Te0.8Ti0.2O3; ML-estimated elastic constant C44; 80 GPa
Pt0.98Al0.02; ML-estimated elastic constant C44; 110 GPa